Surrogate-model predictions

ML-estimated r2SCAN+rVV10 predicts that a film of Al(111) on Zr₅Te₄(110) has a work of separation of 1.15 J/m². ML-estimated r2SCAN+rVV10 predicts that P212121 BaGeO3(001) on Cmc21 Mg2PN3(100) has a work of separation of 1.15 J/m². ML-estimated r2SCAN+rVV10 gives a film of GaP(100) on NdSF(001) a work of separation of 1.02 J/m². ML-estimated r2SCAN+rVV10 predicts that I4/mmm TiH2(112) on Fm-3m LaTe(100) has a work of separation of 1.44 J/m². ML-estimated r2SCAN+rVV10 gives a film of NiAl(110) on ThP(100) a work of separation of 1.99 J/m². ML-estimated r2SCAN+rVV10 gives a film of Th(100) on monoclinic HfO₂(101̄) (remark: this method failed a lab check: work of separation) a work of separation of 1.59 J/m². ML-estimated r2SCAN+rVV10 gives P-6m2 MoP(10-10) on P63/mmc PtSn(10-10) a work of separation of 1.5 J/m². ML-estimated r2SCAN+rVV10 gives a film of YbHg(111) on CrGeTe₃(0001) (remark: this method failed a lab check: work of separation) a work of separation of 1.05 J/m². ML-estimated r2SCAN+rVV10 gives a film of PtAs₂(110) on Zn₂SnO₄(010) [spinel (110)] a work of separation of 2.04 J/m². ML-estimated r2SCAN+rVV10 predicts that a film of ScS(100) on HfPdSn(110) (remark: this method failed a lab check: work of separation) has a work of separation of 1.56 J/m². ML-estimated r2SCAN+rVV10 predicts that a film of Li(110) on δ-NbN(100) has a work of separation of 1.7 J/m². ML-estimated r2SCAN+rVV10 gives R-3 ZnSnF6(01-12) on P-43m Cu3VS4(110) a work of separation of 0.47 J/m². ML-estimated r2SCAN+rVV10 predicts that a film of HgF₂(100) on KN₃(112) has a work of separation of 0.74 J/m². ML-estimated r2SCAN+rVV10 predicts that a film of HfN(100) on RuTe₂(100) (remark: this method failed a lab check: work of separation) has a work of separation of 1.89 J/m². ML-estimated r2SCAN+rVV10 predicts that a film of BeSiN₂(100) on Te(101̄0) has a work of separation of 0.79 J/m². ML-estimated r2SCAN+rVV10 gives a film of Zr₂Ni(101) on Tl(0001) a work of separation of 1.99 J/m². ML-estimated r2SCAN+rVV10 gives Fm-3m ScSe(100) on I4/mmm Pt2Si(100) a work of separation of 2.26 J/m². ML-estimated r2SCAN+rVV10 predicts that a film of PtCoO₂(0001) on NiB(010) has a work of separation of 4.77 J/m². ML-estimated r2SCAN+rVV10 predicts that a film of SrF₂(111) on Mg₂NF(001) has a work of separation of 0.57 J/m². ML-estimated r2SCAN+rVV10 gives a film of TiGa₃(112) on PbSb₂O₆(101̄2) (remark: this method failed a lab check: work of separation) a work of separation of 2.11 J/m². ML-estimated r2SCAN+rVV10 gives a film of YCu₅(0001) on SrHg(111) a work of separation of 2.02 J/m². ML-estimated r2SCAN+rVV10 gives P-3m1 Ti2O(01-11) on Pm-3m TbZn(100) a work of separation of 2.76 J/m². ML-estimated r2SCAN+rVV10 predicts that a film of ZnAl₂S₄(111) on CaCrO₄(100) has a work of separation of 0.83 J/m². ML-estimated r2SCAN+rVV10 predicts that a film of CaGeN₂(001) on SiGe(110) has a work of separation of 2.05 J/m².